Machine-learning estimates, not calculations

When the 1NN complex of Li substituting for In with one Al atom in place of a host In atom in zinc-blende InP is calculated with ML-predicted HSE06 (remark: shallow levels aren't counted), the 0/-1 transition level relative to the CBM (downward) is 1.18 eV.
When Be on Hf's site next to interstitial N in monoclinic HfO2 (P21/c) is calculated with estimated HSE06, the complex binding energy for total charge -1 is 2.21 eV.
When the Be-on-C substitution adjacent to one F atom in place of a host C atom in diamond is calculated with surrogate HSE06, the energy released by the reaction Be_C(-1) + F_C(+2) → Be_C–F_C(+1) is 6.28 eV.
We ran ML-predicted HSE06 on Ag substituting for Si and substitutional Ta on the Si site side by side in silicon and found that its pair binding energy (Ag_Si(-1) + Ta_Si(+1) → Ag_Si–Ta_Si(0)) is 1.26 eV.
When a complex of Ag substituting for Al and As on the N site in wurtzite AlN (P63mc) is calculated with ML-predicted HSE06 (remark: shallow levels aren't counted), the +4/+3 level relative to the VBM is 0.47 eV.
When a complex of magnesium in place of one gallium atom and an Y_Ga substitution in wurtzite GaN is calculated with estimated HSE06, the binding energy (positive if they attract) (Mg_Ga(-1) + Y_Ga(0) → Mg_Ga–Y_Ga(-1)) is 0.01 eV.
When Se on O's site next to a vacancy of Ge in α-quartz GeO2 is calculated with ML-HSE06 (remark: shallow levels aren't counted), the +2/+1 ionization level above the VBM is 2.14 eV.
When chlorine hopping via vacancies in Al2O3 (R-3c) (corundum, on O's site, paired with a vacancy of O, charge -1) is calculated with ML-r2SCAN, the hopping barrier for long-range diffusion is 5.27 eV.
When one F atom in place of a host O atom directly beside an extra N atom between lattice sites in monoclinic ZrO2 (P21/c) is calculated with estimated HSE06, the binding energy (positive if they attract) (between neutral defects) is 3 eV.
When a nearest-neighbor pair of a Ta_B substitution and C on the N site in cubic BN is calculated with estimated HSE06 (remark: shallow levels aren't counted), the +1/0 ionization level above the VBM is 4.36 eV.
We ran ML-estimated HSE06 on Ta_i with charge +3 in Cu2O (Pn-3m) (cuprite) and found that its migration enthalpy is 1.15 eV.
We ran ML-estimated HSE06 on one Sc atom in place of a host Si atom adjacent to the Al-on-Si substitution in sinoite (Si2N2O) (remark: shallow levels aren't counted) and found that its transition level below conduction band (-1/-2) is 4.53 eV.
When a vacancy of O next to interstitial Cr in periclase (MgO) is calculated with ML-estimated HSE06 (remark: shallow levels aren't counted), the energy of the +2/+1 transition above the valence band top is 3.34 eV.
We ran surrogate HSE06 on the nearest-neighbour pair of one Hf atom in place of a host Ga atom and one Cr atom in an interstitial position in ZB GaAs (remark: shallow levels aren't counted) and found that its (+2/+1) level measured from the valence band maximum is 0.59 eV.
We ran surrogate HSE06 on the Ga_Zn-Cr_i pair in wurtzite ZnO (P63mc) and found that its charge-neutral pair binding energy is 0.05 eV.
We ran ML-predicted HSE06 on Nb on the W site paired with Si replacing a W atom in 2H-WSe2 (remark: shallow levels aren't counted) and found that its position of the -2/-3 level above the VBM is 1.24 eV.